## Ga4GeSb2Te (I-42m), N atom occupying a Te lattice site (N_{Te})
ML-hybrid DFT (HSE06) results
remark: further charges may be stable
ε(0/1-) − E_v: 0.00 eV